Estimates, from a fitted model

ML-estimated melting point [K]
Sr4GeAs4: 1585
ZrPd2Si: 1749
Tl4Yb2S5: 1203
Ni3La2O2: 1556
B4Fe5Tb2: 1780
FeInPt: 1357
PrCs3I6: 950
Sn9Ru8Pr26: 1246
PTc2: 2024
Ti3Ge: 1851
F (elemental fluorine): 78.0
MgRbKF4: 1129
GeMo3O3F8: 957